Estimates, from a fitted model

# ML-estimated relative permittivity; ML-estimated bulk modulus K [GPa]
GaNdSe₃ = 17 60
Zn₀.₉₈Cu₀.₀₂O = 9 141
Ca₂Zn₀.₉₉Fe₀.₀₁As₂H₄O₁₀ = 10 74
Sc2KF7 = 8 65
Ge₃O₉SiSr = 9 112
CeH₄LiSe₆Te = 12 23.1
La₄S₉Tl₂ = 19 50
NdO₃Pr = 26 138
K₂Se₆WZr = 19 23.6
BF₆K₃ = 6.0 30.0
Cs₀.₂₅Rb₀.₇₅F = 6.9 27.4
MgMnNb₂Se₈ = 19 53
Ca0.6Ba1.4Ge = 29 29.4
Mg₀.₇₂Fe₀.₂₈O = 12 159
Er₃Hf₃O₁₂Sm = 23 173
CuO₁₄Pb₃Ti₄ = 48 130